Compound; Symmetry; Functional; Remark; Result
As1 Cl3 O1; Pnma; ML-r2SCAN+rVV10; -; electron DOS mass m_de 1.4 m_e
amorphous WO3–Al2O3–Ga2O3–SnO2 (73.1 mol% WO3, 13.2 mol% Al2O3, 6.6 mol% Ga2O3, 7.2 mol% SnO2); -; ML-r2SCAN+rVV10; a learned potential made the glass; mean cationic coordination number ⟨CN⟩ 4.8
NaMnPdO4 (sodium manganese palladium oxide); Imma; ML-DFT-r2SCAN; -; θ_CW -31 K
La8Zn3Cu4AgAu; C2/m; ML-DFT-r2SCAN; -; Debye temperature (Θ_D) 170 K
Ag2 Be4 Eu3 In2 S4 Te8; I-42m; ML-HSE06+SOC; -; hole DOS effective mass 16 m_e
Cmcm DyCl3(001) grown on I-42d CuInSe2(101), lattice match 2; -; ML-r2SCAN+rVV10; -; interface dipole (ID) 0.0 eV
LiFe8Al7 intermetallic; P4/mmm; ML-DFT-r2SCAN; -; luminous transmittance of a 10 nm thick film 26 %
RbCd(CO3)F; Fdd2; ML-DFT-r2SCAN; -; r2SCAN gap without SOC 3.5 eV
As2 O1 Sr4; Cmce; ML-r2SCAN+rVV10; -; electron DOS mass m_de 0.4 m_e
Ga3 Rh18 Sn4 Tb2 Y12; P3m1; ML-DFT-r2SCAN; -; Fermi-surface rms average of v_F 3.5 ×10⁵ m/s
Lu2AlSi3; Imm2; ML-DFT-r2SCAN; -; stiffness coefficient c33 157 GPa
Ia-3 Tm2O3(110) on P63/mmc MoS2(0001); -; ML-r2SCAN+rVV10 with HSE06 band edges; 4f levels left out; electron barrier from MoS2 into Tm2O3 3.8 eV
Ti7Sn3PdRu intermetallic; R-3m; ML-DFT-r2SCAN; -; −Re(ε)/Im(ε) at a wavelength of 633 nm 0.0
AgCuGa2S2Se2; C2; ML-r2SCAN+rVV10 and r2SCAN; -; piezoelectric stress coefficient e_33 maximized over crystal orientation 0.1 C m⁻²
F1 Se1 Y1; P-6m2; ML-DFT-r2SCAN; -; largest shear piezoelectric modulus d 18 pC/N
Fm-3m Pt(111) grown on Fm-3m TaN(100), lattice match 2; -; ML-r2SCAN+rVV10; -; shortest distance across the interface 2.5 Å